# Learned estimates of DFT results for materials that may not exist

With ML-r2SCAN, we obtain for the amorphous zirconia–Al3Ca interface (remark: a learned potential made the glass) an ideal work of separation with unrelaxed surfaces of 2.08 J/m^2.
With ML-r2SCAN, we obtain for CeCuNi3P3 (P3, trigonal) a modulus of rigidity of 69 GPa.